# Surrogate-model predictions for materials that may not exist (not simulated directly)

ML-r²SCAN predicts that the (102) surface of CaAs8 (P-1) has a specific surface energy of 0.50 J m-2. ML-r²SCAN+U predicts that the (100) surface of Sr2WO5 (Pnma) has a specific surface energy of 0.75 J m-2.